formula  space group  case  functional  remark  result
MoAl5 on N-terminated diamond(001)  -  -  ML-r2SCAN with HSE06 band edges  this method failed a lab check  n-SBH 3.20 eV
Ti5VMn4  P4/mmm  (103) surface  ML-DFT (r2SCAN)  -  workfunction 4.06 eV
cubic TiRu(111)/monoclinic ZnAs2(010) contact  -  -  ML-r2SCAN+rVV10 with HSE06 band edges  this method failed a lab check  n-SBH 0.46 eV
Tm3H4  Fd-3m  -  ML-DFT (r2SCAN)  4f levels left out  estimated E_gap 0.00 eV
KNaMgSnSe4  C2/c, monoclinic  -  ML-DFT (r2SCAN)  -  αV/3 at 300 K 24.6 10⁻⁶/K
V2CrAg8Sn3Pt9  Amm2  -  ML-DFT (r2SCAN)  -  Drude plasma energy ħΩ_p 2.84 eV
Ca14Fe14O39  P1  -  ML-r2SCAN+U  -  conduction-band effective mass 2.21 m_0
Mn2Ni5Ge  P4/mmm, tetragonal  -  ML-DFT (r2SCAN)  -  Drude plasma energy ħΩ_p 4.45 eV
a-ITZO (Sn:Zn:In = 55:27:18)  -  -  ML-r2SCAN+rVV10  a learned potential made the glass  Young modulus 118 GPa
amorphous Y36Al29Si28Sc7 oxide  -  -  an ML model of a learned potential  -  density (d) 3.72 g/cc
Li8CdNiOs2O12  C2, monoclinic  -  ML-r2SCAN+U  without LO-TO splitting  highest-frequency Γ mode without LO–TO splitting 755 cm^-1
amorphous Co56Si23Hf21 oxide  -  -  ML-DFT (r2SCAN)  a learned potential made the glass  static k value 11.6